Estimates for ideal, clean interfaces

Pb(001) on NbB(111) (CrB structure) was studied in surrogate r2SCAN+rVV10 (remark: this method has passed no lab check, and failed one on pairs that react), where its work of separation equals 1.8 J/m². Within surrogate r2SCAN+rVV10, a TiH2(112)/KO(010) stack (remark: this method failed a lab check: work of separation) is found to have a work of separation of 1.7 J/m². a MgB2(10-10)/AlNbO4(001) stack was studied in surrogate r2SCAN+rVV10 (remark: this method failed a lab check: work of separation), where its work of separation equals 1.6 J/m². Cmcm SrSn(010) on I-42d ZnCN2(110) was studied in surrogate r2SCAN+rVV10 (remark: this method failed a lab check: work of separation), where its work of separation equals 0.8 J/m². Within surrogate r2SCAN+rVV10, a CoPt(001)/ScB12(111) stack is found to have a work of separation of 5.9 J/m². Pnma Cr3C(010) on I-42d AgAlS2(101) was studied in surrogate r2SCAN+rVV10 (remark: this method failed a lab check: work of separation), where its work of separation equals 2.8 J/m². a Cd(0001)/SmSI(0001) stack was studied in surrogate r2SCAN+rVV10 (remark: this method failed a lab check: work of separation), where its work of separation equals 0.3 J/m². an AgLaOS(001)/BaSnO3(110) stack was studied in surrogate r2SCAN+rVV10, where its work of separation equals 1 J/m². a SrS(100)/CaBr2(100) stack was studied in surrogate r2SCAN+rVV10, where its work of separation equals 0.5 J/m². Within surrogate r2SCAN+rVV10, an AlAs(110)/trigonal Si3N4(10-10) stack is found to have a work of separation of 1.9 J/m². a Pt(100)/LaRhO3(110) stack was studied in surrogate r2SCAN+rVV10 (remark: this method failed a lab check: work of separation), where its work of separation equals 2.4 J/m². Within surrogate r2SCAN+rVV10, a hexagonal BN(0001)/Na2S(111) stack is found to have a work of separation of 0.3 J/m². a PdAs2(100)/tetragonal GeO2(100) stack was studied in surrogate r2SCAN+rVV10 (remark: this method failed a lab check: work of separation), where its work of separation equals 0.4 J/m². Within surrogate r2SCAN+rVV10, a Sr(0001)/Zr5Te4(100) stack is found to have a work of separation of 0.7 J/m². Within surrogate r2SCAN+rVV10, Re(0001) on a fluorite-type SrF2(110) substrate (remark: this method failed a lab check: a work of adhesion's change between two substrates) is found to have a work of separation of 0.4 J/m². a ScB2(10-11)/Tb(0001) stack was studied in surrogate r2SCAN+rVV10, where its work of separation equals 2.9 J/m². a Fe3Al2Si4(021)/SnO2(110) stack was studied in surrogate r2SCAN+rVV10 (remark: this method failed a lab check: work of separation), where its work of separation equals 2.1 J/m². Within surrogate r2SCAN+rVV10, a Ta2Ni(110)/PrMg(111) stack is found to have a work of separation of 3.1 J/m². Within surrogate r2SCAN+rVV10, a TaNi3(001)/SrTiO3(110) stack (remark: this method failed a lab check: work of separation) is found to have a work of separation of 1.6 J/m². P4/mbm Mo3B2(110) on Fm-3m SrS(100) was studied in surrogate r2SCAN+rVV10 (remark: this method failed a lab check: work of separation), where its work of separation equals 1.2 J/m². a TeO2(101)/CdTe(100) stack was studied in surrogate r2SCAN+rVV10, where its work of separation equals 0.4 J/m². an YB2(11-20)/SnO2(110) stack was studied in surrogate r2SCAN+rVV10 (remark: this method failed a lab check: work of separation), where its work of separation equals 2.1 J/m². a rhombohedral Al2O3(11-23)/RbI(100) stack was studied in surrogate r2SCAN+rVV10, where its work of separation equals 0.7 J/m². Within surrogate r2SCAN+rVV10, a BaI2(101)/PbS(110) stack is found to have a work of separation of 0.4 J/m².